SrLu2O4 (Pnma), F on O's site, in the growth that favours it most by ML-r2SCAN with HSE06 band edges (remark: further charges may be stable) → E_f(q = 0, EF = E_VBM) 1.67 eV
NiAlF5 (Immm) by ML-r2SCAN+U shifted to the HSE06 gap → optical birefringence at 589 nm 0.0164
CdAl4P4Se (Cm) by ML-r2SCAN+rVV10 shifted to the HSE06 gap → refractive index n (λ → ∞) 2.66
Au2RhGa8 (P4/mmm) by ML-r2SCAN meta-GGA → ΔHf (incl. SOC) -0.21 eV per atom